A fitted model's guesses for real and hypothetical materials (not calculations):

ML-r2SCAN run on MgTi2O5 in C2/c finished: enthalpy of formation = -3.25 eV atom⁻¹
ML-r2SCAN+rVV10 run on Ti₅Al₂C₃(0001) on PrMg(100) (remark: this method failed a lab check) finished: work of separation (WoS) = 2.37 J/m2
ML-r2SCAN with HSE06 band edges run on V₂Mo₂O₁₁ in Cm, Mo-on-vanadium antisite defect (remark: further charges may be stable) finished: (0/+) thermodynamic transition level above the valence band edge = 2.38 eV
ML-r2SCAN+rVV10 run on amorphous tin zinc germanium oxide (Sn₀.₇₂Zn₀.₂₁Ge₀.₀₇O₁.₇₉) (remark: a learned potential made the glass) finished: formation energy per atom = -1.71 eV atom⁻¹
ML-r2SCAN run on amorphous As8S66Se26 (remark: a learned potential made the glass) finished: dielectric constant κ (static) = 5.80
ML-r2SCAN+rVV10 run on C₆H₈F₂O₂S in P1̄ finished: average electron effective mass = 5.4 m_e
ML-HSE06 + SOC run on interface of AlSb₀.₆₂₅As₀.₃₇₅ with Al₀.₁₂₅In₀.₈₇₅P, coherently strained to (001)-oriented InP (remark: this method failed a lab check) finished: band offset VBM(AlAs₀.₃₇₅Sb₀.₆₂₅) − VBM(In₀.₈₇₅Al₀.₁₂₅P) = 0.64 eV
ML-r2SCAN+rVV10 run on Cs6K4Re5I10Br15Cl5 in I4mm finished: effective hole mass = 3.5 m_e